These calculated values have been blurred a little, so none is exact.

Question: For neodymium oxide/indium phosphide (remark: a learned potential made the glass; this method failed its lab check; 4f levels left out), what is the conduction band step from InP to Nd2O3 in approximate r2SCAN with hybrid band edges? Answer: 2.54 eV.
According to approximate r2SCAN+rVV10 with HSE06 band edges, the barrier height ΦBp for titanium(10-10)/monoclinic gallium oxide (100) (remark: this method failed a lab check: a barrier's change between two metals on one substrate) equals 4.15 eV.
In the approximate HSE06 description of the vacancy-Ga pair (V(N)–Ga(Al)) in aluminium nitride (AlN), the acceptor level (0/-1) below Ec is about 1.1 eV.
Applied to Pt migration by the interstitial mechanism in Al2O3 (C2/m, θ-phase, charge 0), approximate r²SCAN gives the [0 1 0] migration barrier as about 0.56 eV.
If you need the max. ETS over solute jumps for diffusion of N-site As via N vacancies in gallium mononitride (GaN) (q = +1), approximate r²SCAN gives about 3.3 eV.
When the vacancy-Sc pair (V(O)–Sc(Hf)) in monoclinic hafnium(IV) oxide (P21/c) is treated with approximate r²SCAN, the binding energy Eb for Sc(Hf)^-1 + V(O)^-1 -> (Sc(Hf)-V(O))^-2 (positive = bound) is about -0.23 eV.
Applied to the germanium/Si0.71875Ge0.21875Sn0.0625 heterojunction, (001) orientation, at the in-plane lattice constant of Si0.125Ge0.875, approximate HSE06 with spin–orbit coupling gives the conduction band step from Ge to Si0.71875Ge0.21875Sn0.0625 as -0.72 eV.
If approximate dielectric-dependent hybrid with spin–orbit coupling is used for the PbZrxTi1−xO3 (x = 0.25)/NaxAg1−xTaO3 (x = 0.5) heterojunction, (001) orientation, at the in-plane lattice constant of PbZr0.25Ti0.75O3 (remark: this method failed a lab check: barrier for electrons), the resulting conduction band step from PbZr0.25Ti0.75O3 to Na0.5Ag0.5TaO3 is 0.33 eV.
The entry for a Σ3(112) grain boundary in W with H at interstitial site 3 and substitutional P at the tight site records the approximate r2SCAN (VASP, on a learned potential's structure, cutoff ev: 450, mesh ang: 32, semicore: True) per-defect segregation energy as -0.5 eV.
Approximate HSE06 predicts the donor level (+1/0) above Ev for the In-Ca pair (In(Ga)–Ca(Ga)) in beta-gallium sesquioxide to be about 0.61 eV.
The approximate HSE06 prediction for the binding energy Eb for neutral pair from neutral constituents (positive = bound) of the H-H pair (H(i)–H(i)) in gallium monophosphide (GaP) is 3.0 eV.
According to approximate HSE06, the binding energy Eb for neutral pair from neutral constituents (positive = bound) for the vacancy-Ca pair (V(Ga)–Ca(Ga)) in monoclinic gallium sesquioxide (remark: Ca_Ga–v_Ga(0) can rearrange into a lower defect; Ca_Ga–v_Ga can rearrange into a lower defect; v_Ga can rearrange into a lower defect) equals about 2.16 eV.
In the case of tantalum diboride (10-11) grown on Nb3B4(001), the W_sep from approximate r2SCAN+rVV10 is about 4.0 J/m².
The segregation energy from bulk GaN for substitutional Sc on the Al or Ga site at the Al0.25Ga0.75N/GaN(0001) heterointerface (sheet concentration of 2.85×10¹⁴ atoms/cm²), according to approximate HSE06, is 0.0 eV.
Using approximate HSE06 (Ansatz, on a learned potential's structure, coarse mesh), we find that the per-defect segregation energy for a Σ13(134) grain boundary in W with H in hole 2 is -0.9 eV.
Q: What is the approximate HSE06 binding energy Eb for Sb(Ge)^+1 + V(Ge)^-4 -> (Sb(Ge)-V(Ge))^-3 (positive = bound) for Sb on Ge's site next to a vacancy of Ge in rutile GeO2 (P42/mnm) (remark: v_Ge(-4) may not be converged; v_Ge can rearrange into a lower defect)? A: 1.9 eV.
